Note: every value here is a machine-learned estimate of the named method's result; none was calculated or measured. Some random noise has been added.

The value we adopt for the surrogate DFT-r2SCAN relaxed adhesion energy (work per area to split the interface, minimized over which surface keeps the impurity) of Al(111)/B-terminated HfB<sub>2</sub>(0001) (aluminium diboride type) with 6.7e14 atoms/cm² of F between film and substrate (remark: not checked against measurements) is 2.4 J m⁻².
As for a film of Cd(0001) on ZrO<sub>2</sub>(101) (tetragonal zirconia structure) with a sheet density of 1.2e15 F atoms per cm² at the interface (remark: this method failed a lab check: a work of adhesion's change between two substrates), the relaxed adhesion energy (work per area to split the interface, minimized over which surface keeps the impurity) with surrogate r²SCAN+rVV10 comes out at 1.27 J m⁻².
As for the Al<sub>3</sub>Sc(111)-on-SiC(11-20) (4H structure) interface carrying Cr at an areal density of 4.7 nm^-2 (remark: this method failed its lab check), the relaxed adhesion energy (work per area to split the interface, minimized over which surface keeps the impurity) with surrogate r²SCAN+rVV10 comes out at 3.2 J m⁻².
The value we adopt for the surrogate DFT-r2SCAN interfacial work of separation (both surfaces relaxed, impurity retained by the one that binds it more strongly) of MoN(10-11) (δ-MoN type) coated with Rh(111), with 8.5 atoms of Ti per square nanometre at the boundary (remark: not checked against measurements) is 3.7 J m⁻².
The impurity-modified work of separation obtained with surrogate DFT-r2SCAN for Bi(0001) on Sc-terminated ScB<sub>2</sub>(0001) (aluminium diboride type) with Cr impurities at 6.3e14 cm⁻² between them (remark: not checked against measurements) is 2.05 J m⁻².
Q: What is the surrogate r²SCAN+rVV10 relaxed work of separation (cost per unit area of detaching the film, with the impurity on the more favourable face) for Ag(111) on RuO<sub>2</sub>(101) (rutile type) with Cl at an areal density of 3.1 nm^-2 where the two meet (remark: this method has passed no lab check, and failed one on pairs that react)? A: about 0.8 J m⁻².
The entry for the Al(111)/HfC(110) (rock salt type) interface with 3.3 atoms of S per square nanometre (remark: not checked against measurements) records the surrogate DFT-r2SCAN film-substrate work of separation (including relaxation, with the impurity remaining on the surface where it is more stable) as about 2.5 J m⁻².
The surrogate DFT-r2SCAN data give the relaxed work of separation (impurity left on the energetically preferred surface) for Ni(001) deposited over 7.5 O atoms per square nanometre on Ta-terminated TaN(0001) (ε-TaN structure) (remark: not checked against measurements) as 2.11 J m⁻².
The table lists the surrogate DFT-r2SCAN relaxed work of separation (cost per unit area of detaching the film, with the impurity on the more favourable face) for a film of Cu<sub>3</sub>Au(111) on CaF<sub>2</sub>(111) (fluorite type) with Zr at an areal density of 10.1 nm^-2 at the interface (remark: not checked against measurements) as 1.2 J m⁻².
